Machine-learning estimates, not calculations

wurtzite aluminum nitride (P63mc), arsenic-lithium pair (AsN–LiAl) | ML-HSE06 (remark: shallow levels aren't counted) | trap depth Ec − Et (4+/3+): 4.91 eV
m-hafnium oxide, lutetium-phosphorus pair (LuHf–PHf) | ML-estimated HSE06 | complex binding energy for Lu_Hf⁰ + P_Hf⁺ ⇌ (Lu_Hf–P_Hf)⁺ (> 0 is attractive): 0.61 eV
wurtzite GaN (P63mc), B on Ga's site next to Ni on Ga's site | ML-predicted HSE06 (remark: shallow levels aren't counted) | trap level Et − Ev (+/0): 0.29 eV
cassiterite (tin dioxide), complex of a magnesium dopant on a tin site and an interstitial vanadium atom | ML-estimated HSE06 | complex binding energy for neutral defects (> 0 is attractive): 5.88 eV
4H-SiC (P63mc), Si on C's site next to interstitial Co | ML-estimated HSE06 | complex binding energy for Si_C⁰ + Co_i⁺ ⇌ (Si_C–Co_i)⁺ (> 0 is attractive): 0.5 eV
sapphire (alumina), selenium-copper pair (Se_O–Cu_i) | ML-HSE06 (remark: shallow levels aren't counted) | trap level Et − Ev (+/-): 7.06 eV
zircon (ZrSiO4), calcium-cadmium pair (CaSi–CdZr) | surrogate HSE06 | complex binding energy for Ca_Si⁰ + Cd_Zr⁻ ⇌ (Ca_Si–Cd_Zr)⁻ (> 0 is attractive): 1.17 eV
α-quartz silica, phosphorus-yttrium pair (PO–YSi) | estimated HSE06 | complex binding energy for P_O³⁺ + Y_Si⁺ ⇌ (P_O–Y_Si)⁴⁺ (> 0 is attractive): 5.86 eV